Estimated by a model fitted to DFT

surrogate HSE06 predicts that the 1NN complex of a single F atom replacing O with B substituting for Al in α-Al2O3 has a neutral complex dissociation energy of 1.93 eV.

ML-predicted HSE06 predicts that hafnium on the germanium site next to oxygen in place of one germanium atom in diamond-cubic Ge in Fd-3m has a binding energy (positive if they attract) (between neutral defects) of 1.45 eV.

ML-HSE06 predicts that Lu at a Si site next to Nb on the Si site in β-Si3N4 in P63/m has a binding energy (positive if they attract) (Lu_Si(0) + Nb_Si(+1) → Lu_Si–Nb_Si(+1)) of 0.42 eV.

estimated HSE06 predicts that the first-neighbour pair formed by a single N atom replacing O and a single Y atom replacing Zr in HfZrO4 in Pc (an ordered alloy) has a binding energy of the neutral pair of 1.52 eV.

surrogate HSE06 gives a single F atom replacing As next to Ge occupying one B site in c-BAs a binding energy (positive if they attract) (F_As(0) + Ge_B(+1) → F_As–Ge_B(+1)) of 1.25 eV.

ML-HSE06 gives Sc at a site normally held by Ge next to the Si monovacancy in SiGe, ordered as zinc blende (the real alloy is random) a binding energy for all-neutral constituents of 1.59 eV.

ML-estimated HSE06 gives the first-neighbour pair formed by In on the Hf sublattice and the La_Hf substitutional defect in monoclinic HfO2 in P21/c a binding energy with pair and constituents neutral of 1.25 eV.

ML-estimated HSE06 predicts that a vacancy on the O sublattice directly beside Al substituting for Sc in bixbyite Sc2O3 has a binding energy for Al_Sc(0) + v_O(+2) → Al_Sc–v_O(+2) of 0.66 eV.

ML-HSE06 predicts that the Pd_Si-Fe_i pair in diamond cubic Si has a binding energy (positive if they attract) (between neutral defects) of 0.98 eV.

surrogate HSE06 gives the Ba_Zn-N_O pair in wurtzite ZnO an energy gain upon Ba_Zn(0) + N_O(+3) + 2 h⁺ → Ba_Zn–N_O(+5) of 0.79 eV.

surrogate HSE06 predicts that a complex of magnesium in place of one zirconium atom and the silicon vacancy in zircon-type ZrSiO4 has a defect-pair binding energy for Mg_Zr(-2) + v_Si(0) → Mg_Zr–v_Si(-2) of 0.4 eV.

estimated HSE06 predicts that one Br atom in place of a host N atom in the first coordination shell of a single Be atom replacing B in h-BN in P63/mmc has a charge-neutral pair binding energy of 4.62 eV.

ML-HSE06 gives the Y-on-In substitution and P at a site normally held by In on neighbouring sites in zinc-blende InP in F-43m a binding energy (positive if they attract) (Fermi level at mid-gap) of 0.13 eV.

ML-predicted HSE06 gives the As_Si-Cu_i pair in alpha-quartz SiO2 a binding energy (positive if they attract) (As_Si(-1) + Cu_i(+1) → As_Si–Cu_i(0)) of 2.2 eV.

ML-predicted HSE06 gives Fe on Ga's site next to interstitial C in hexagonal GaN a binding energy (positive if they attract) (Fe_Ga(0) + C_i(0) → Fe_Ga–C_i(0)) of 0.96 eV.

estimated HSE06 predicts that interstitial Co beside Ta on the Zr site in baddeleyite (ZrO2) has a neutral complex dissociation energy of 0.37 eV.

ML-HSE06 gives Cu on Si's site next to interstitial O in zircon-type HfSiO4 a binding energy for E_F pinned at the valence band's top of 0.72 eV.

surrogate HSE06 gives a nearest-neighbor pair of an extra, interstitial N atom and substitutional Ni on the Ga sublattice in cubic GaP a fixed-charge binding energy (q = 0) of 0.92 eV.

surrogate HSE06 predicts that the nearest-neighbour pair of Si occupying one Sn site and a single As atom replacing O in rutile SnO2 has a pair binding energy at total charge -1 of 0.63 eV.

ML-HSE06 gives a Zr atom occupying an In site beside B on the In site in CuAu-I ordered InGaAs2 in P-4m2 (an ordered alloy) a binding energy associated with B_In(0) + Zr_In(+1) → B_In–Zr_In(+1) of -0.04 eV.

surrogate HSE06 gives Cr at an interstitial site with a single Cu atom replacing Ga as its nearest neighbour in zinc-blende GaAs in F-43m a charge-conserving binding energy for Cu_Ga(-1) + Cr_i(+1) → Cu_Ga–Cr_i(0) of 1.31 eV.

estimated HSE06 predicts that Ag on the Mg sublattice in the first coordination shell of interstitial Be in MgO in Fm-3m has an energy released by the reaction Ag_Mg(-1) + Be_i(0) → Ag_Mg–Be_i(-1) of 0.59 eV.

ML-estimated HSE06 predicts that substitutional indium on the tungsten sublattice paired with a Se_S substitution in bulk 2H-WS2 has a pair binding energy (In_W(-2) + Se_S(0) → In_W–Se_S(-2)) of -0.08 eV.

ML-HSE06 predicts that P at a site normally held by Si directly beside substitutional Cl on the Si site in 4H-SiC has a neutral-state association energy of 1.55 eV.

estimated HSE06 gives La substituting for Sn paired with Si on the Sn site in alpha-SnO an equilibrium binding energy at mid-gap of 0.3 eV.

ML-estimated HSE06 predicts that the Sc_Al-Cu_i complex in rhombohedral LaAlO3 has a defect-pair binding energy for Sc_Al(0) + Cu_i(+1) → Sc_Al–Cu_i(+1) of 0.2 eV.

ML-predicted HSE06 predicts that Br on the Se sublattice and Cr at an interstitial site side by side in 2H-WSe2 has a binding energy (positive if they attract) (Br_Se(+1) + Cr_i(+1) → Br_Se–Cr_i(+2)) of -0.37 eV.

surrogate HSE06 predicts that Be on the Al sublattice paired with Fe at a site normally held by Al at nearest-neighbour distance in zinc-blende AlAs has a binding energy with the Fermi level at mid-gap of 0.03 eV.

ML-predicted HSE06 gives Mn on La's site next to Te on O's site in hexagonal La2O3 in P-3m1 an equilibrium binding energy at mid-gap of 1.43 eV.

ML-HSE06 predicts that the Hf_Al-La_Al complex in w-AlN has an energy lowering upon pairing, Hf_Al(+1) + La_Al(0) → Hf_Al–La_Al(+1) of 0.13 eV.

ML-estimated HSE06 predicts that Ga substituting for Y paired with Ga replacing an Y atom in C-type Y2O3 has a complex binding energy, Ga_Y(0) + Ga_Y(0) → Ga_Y–Ga_Y(0) of 0.34 eV.

estimated HSE06 gives Be on In's site next to interstitial O in bixbyite In2O3 in Ia-3 a binding energy of the +2 complex of 1.41 eV.